At the ML-DFT (r2SCAN) level, orthorhombic HfTi3SiO10 [Amm2, #38] (T = 300 K) shows a lattice thermal conductivity (c) of 3.8 W/(m K).